Task: estimate the ML-DFT-r2SCAN result for NbNiPd4Pt6 [P-1].
Answer: density of states at the Fermi level 0.84 per eV per atom